Surrogate-model predictions

film of TiSi2(111) [Fddd] on NbP(001) [I41md] / estimated r2SCAN+rVV10 / work of separation 3.7 J/m²
Im-3m Na(110) on P-3m1 Mg3Nb6O11(11-20) / estimated r2SCAN+rVV10 (remark: this method failed a lab check: work of separation) / work of separation 1.3 J/m²